Values estimated by a neural network for known or invented materials:

crystal, symmetry, system, method, E_sol relative to the pure solute element [eV]
Ba, No. 194, dilute limit of P doping, ML-r2SCAN meta-GGA, -1.8